Machine-learning estimates, not calculations

compound & space group & case & method & result \\
\hline
zircon-type ZrSiO4 & - & P_Si-Na_Si associate & ML-estimated HSE06 hybrid DFT & binding energy for (Na_Si–P_Si)[4−] from Na_Si[3−] + P_Si[−] (positive = bound) -0.28 eV \\
3C-SiC & - & complex of vanadium replacing silicon and magnesium replacing carbon & ML-HSE06 hybrid DFT & binding energy for (Mg_C–vanadium_Si)[3+] from Mg_C[2+] + vanadium_Si[+] (positive = bound) 0.6 eV \\
diamond cubic Si & Fd-3m & Sc on Si's site next to interstitial Mn & surrogate HSE06 hybrid DFT & binding energy for neutral pair from neutral constituents (positive = bound) 1.74 eV \\
cubic BAs & F-43m & Ni_i-Si_As associate & ML-estimated HSE06 hybrid DFT & binding energy for (Si_As–Ni_i)[−] from Si_As[−] + Ni_i[0] (positive = bound) 0.17 eV \\
wurtzite ZnO & P63mc & Ca on Zn's site next to interstitial H & surrogate HSE06 hybrid DFT & binding energy for EF at midgap (positive = bound) 0.23 eV \\
wurtzite GaN & - & Mn_i-C_Ga associate & ML-predicted HSE06 hybrid DFT & binding energy for (C_Ga–Mn_i)[3+] from C_Ga[+] + Mn_i[2+] (positive = bound) 0.81 eV \\
quartz-type GeO2 & - & Ti_Ge-Ga_Ge associate & ML-estimated HSE06 hybrid DFT & binding energy for EF at midgap (positive = bound) 0.01 eV \\
monoclinic ZrO2 & P21/c & In on Zr's site next to interstitial H & surrogate HSE06 hybrid DFT & binding energy for neutral pair from neutral constituents (positive = bound) 4.88 eV \\
Cu2O & Pn-3m & N_O-Ag_Cu associate & ML-predicted HSE06 hybrid DFT & binding energy for (Ag_Cu–N_O)[+] from Ag_Cu[+] + N_O[0] (positive = bound) 0.47 eV \\
ferroelectric orthorhombic HfO2 & - & Y_Hf-Nb_Hf associate & estimated HSE06 hybrid DFT & binding energy for (Nb_Hf–Y_Hf)[3−] from Nb_Hf[2−] + Y_Hf[−] (positive = bound) -0.12 eV \\
alpha-Al2O3 & R-3c & Zn on Al's site next to interstitial K & ML-predicted HSE06 hybrid DFT & binding energy for (Zn_Al–K_i)[+] from Zn_Al[0] + K_i[+] (positive = bound) 0.36 eV \\
rhombohedral LaAlO3 & R-3c & Sr_La-As_Al associate & ML-predicted HSE06 hybrid DFT & binding energy for (As_Al–Sr_La)[+] from As_Al[2+] + Sr_La[−] (positive = bound) 0.36 eV \\
cubic Y2O3 & Ia-3 & vacancy of O next to interstitial K & estimated HSE06 hybrid DFT & binding energy for (v_O–K_i)[3+] from v_O[2+] + K_i[+] (positive = bound) -0.33 eV \\
beta-Ga2O3 & C2/m & P on O's site next to a vacancy of Ga & ML-HSE06 hybrid DFT & binding energy for Fermi level at the host's own trapped hole's level (positive = bound) 6.76 eV \\
h-BN & - & Lu_B-Cd_B associate & ML-predicted HSE06 hybrid DFT & binding energy for (Cd_B–Lu_B)[0] from Cd_B[0] + Lu_B[0] (positive = bound) 0.97 eV \\
CuAu-type InGaAs2 & - & v_In-Al_Ga associate, an ordered alloy & ML-HSE06 hybrid DFT & binding energy for (Al_Ga–v_In)[−] from Al_Ga[0] + v_In[−] (positive = bound) 0.07 eV \\
tungstenite (WS2) & P6_3/mmc & Ti_W-Ta_W associate & ML-predicted HSE06 hybrid DFT & binding energy for EF at midgap (positive = bound) -0.69 eV \\
wurtzite AlN & - & Fe_Al-Ca_Al associate & surrogate HSE06 hybrid DFT & binding energy for neutral pair from neutral constituents (positive = bound) 0.44 eV \\
MgO & Fm-3m & Be_i-Mn_Mg associate & ML-predicted HSE06 hybrid DFT & binding energy for (Mn_Mg–Be_i)[3+] from Mn_Mg[+] + Be_i[2+] (positive = bound) -0.63 eV \\
rutile TiO2 & P4_2/mnm & Nb_Ti-As_Ti associate & estimated HSE06 hybrid DFT & binding energy for (As_Ti–Nb_Ti)[0] from As_Ti[−] + Nb_Ti[+] (positive = bound) 0.11 eV \\
2H-WSe2 & - & Cr_i-Ti_W associate & ML-predicted HSE06 hybrid DFT & binding energy for neutral pair from neutral constituents (positive = bound) 3.27 eV \\
zinc-blende SiGe & - & Be_i-Sc_Ge associate, an ordered alloy & ML-HSE06 hybrid DFT & binding energy for (Sc_Ge–Be_i)[−] from Sc_Ge[−] + Be_i[0] (positive = bound) 0.36 eV \\
Si2N2O & Cmc2_1 & Ni_i-Zn_Si associate & ML-estimated HSE06 hybrid DFT & binding energy for neutral pair from neutral constituents (positive = bound) 3.56 eV \\
bixbyite In2O3 & Ia-3 & interstitial C next to interstitial O & ML-HSE06 hybrid DFT & binding energy for (C_i–O_i)[2+] from C_i[2+] + O_i[0] (positive = bound) 2.48 eV \\